Output of a DFT surrogate for materials that may not exist

compound; space group; system; functional; remark; result
Ta8Nb2Au (010); #12; -; ML-r2SCAN; -; surface energy 2.49 J/m2
Co; #141; Al at infinite dilution; ML-r2SCAN; -; heat of solution from its element -0.86 eV
Ti0.86Y0.14Ox glass; -; -; ML-r2SCAN with HSE06's shift; "a learned potential made the glass; this method failed a lab check"; estimated Tauc gap 4.08 eV
Y5Ni2Si; I4/mcm; (110) surface; ML-RPBE; -; adsorption energy of CO by RPBE -2.20 eV
PdP3; Im-3; (110) surface; an ML model of the study of adsorption in HSE06+D4 (starting from r2SCAN's structures); -; adsorption energy of S by HSE06+D4 -0.60 eV
BaSe (100) (Fm-3m)/Ga2Se3 (010) (Cc) heterostructure; -; -; ML-r2SCAN+rVV10 with HSE06 band edges; -; valence offset (film less substrate) -0.42 eV
Mg2HgS3; #43; chlorine-on-sulfur substitution, in the growth regime where the defect forms most readily; ML-r2SCAN with HSE06 band edges; further charges may be stable; formation energy with Fermi level in mid gap 0.27 eV
Sr4Al9V3Ni8; #174; -; ML-r2SCAN; -; estimated band gap 0.00 eV
CaNb5In4; #123; neutral niobium vacancy, at the Nb-rich extreme; ML-r2SCAN; -; formation energy 1.27 eV
Na3Tm2InSe6; #12; tin-on-indium substitution; ML-DD-RSH-CAM; "further charges may be stable; 4f levels left out"; transition level above valence band (+1/0) 1.49 eV
Ru (0001) on a SrF2 (111) substrate; -; -; ML-r2SCAN+rVV10 with HSE06 band edges; -; electron barrier 3.51 eV
PrCr2Si2C; P4/mmm; -; ML-r2SCAN; -; mean linear thermal expansion at 300 K 8.6 ppm/K
KTa0.5Sb0.5O3/K0.5Na0.5Ta0.25Nb0.75O3 interface on a (001) KNbO3 substrate; -; -; an ML model of a dielectric-dependent hybrid + SOC; this method failed a lab check; hole barrier from the first layer into the second -0.49 eV
BSe2; #62; selenium vacancy; ML-HSE06; further charges may be stable; transition level above valence band (0/-1) 1.94 eV
P in an hcp Co matrix (T = 500 K); -; -; ML-r2SCAN; -; free energy of segregation to grain boundaries -0.82 eV
Ca2Ta2AlSi5Ru2; #62; -; ML-r2SCAN; -; mean linear thermal expansion at 300 K 8.1 ppm/K
BaO2 (001) (I4/mmm)/Ca4As2O (001) (I4/mmm) heterostructure; -; -; ML-r2SCAN+rVV10 with HSE06 band edges; -; valence offset (film less substrate) -2.30 eV
ScNi2/c-BN (110) interface; -; -; ML-r2SCAN; -; interface energy 3.14 J/m²
Cs3Pt2Pb4Cl3O18; #5; -; ML-r2SCAN; -; estimated band gap 1.98 eV
Pt3Ge; #221; -; ML-r2SCAN; -; phonon-limited resistivity at 300 K 49 μΩ cm
β-AlGaO3/β-Al0.25In0.25Ga1.5O3 interface on a (001) β-AlGaO3 substrate; -; -; an ML model of a dielectric-dependent hybrid + SOC; this method failed a lab check; hole barrier from the first layer into the second -0.19 eV
C25H20Cl4O8S4Si; #82; -; ML-r2SCAN+rVV10; -; mean electron effective mass 11.3 m_e
SnAu2Se3; #22; -; ML-r2SCAN+rVV10; -; shear modulus 9.5 GPa
CoAsS (010) (Pca2_1) contacted by Ti3InN (111) (Pm-3m); -; -; ML-r2SCAN+rVV10 with HSE06 band edges; this method failed a lab check; electron barrier 0.70 eV
boron silicon oxynitride glass (B0.63Si0.37O1.064N0.414); -; -; ML-r2SCAN+rVV10; a learned potential made the glass; formation energy -2.14 eV/atom
Ti5CuMg3; #193; -; ML-r2SCAN; -; plasma frequency 2.11 eV
AgGaZrTe3; P21/m; -; ML-HSE06; -; estimated band gap 0.28 eV
BaMgMn2O6; Pmc21; (110) surface, from the bulk band edges; ML-HSE06; -; ionization energy 6.37 eV
Ca3V4Ge2PdO14; I4/mmm; -; ML-HSE06; -; estimated band gap 1.71 eV
Sr2Ag2US6 (10-1); #12; -; ML-r2SCAN+rVV10; -; surface energy 0.44 J/m2
Co2RuGa3; #194; neutral cobalt vacancy, at the Co-rich extreme; ML-r2SCAN; -; formation energy 0.17 eV
Ba0.5Pb0.5SnO3/LaAl0.5Lu0.5O3 on YGaO3(001); -; -; an ML model of a dielectric-dependent hybrid + SOC; this method failed a lab check; hole barrier from the first layer into the second -0.14 eV